Machine-learning estimates, not calculations

| compound | theory | remark | work of interfacial separation [J/m²] |
|---|---|---|---|
| Pm-3m K3OI(110) on P42/nmc ZrO2(100) | ML-estimated r2SCAN+rVV10 | - | 0.4 |
| P63/mmc Cd(10-11) on Pbam PbZrO3(001) | ML-estimated r2SCAN+rVV10 | this method failed a lab check: work of separation | 0.7 |